A fitted model's guesses for known or invented materials (not first-principles results)

compound & space group & theory & result \\
\hline
Zr$_3$Cu$_4$Si$_2$ & P$\bar{6}$2m, hexagonal & ML-r2SCAN & sound velocity v$_T$ (shear mode) 3.5 km s⁻¹ \\
BaCa$_2$Pd & Cmcm, orthorhombic & ML-r2SCAN & −ε′/ε″ (633 nm) 0.8 \\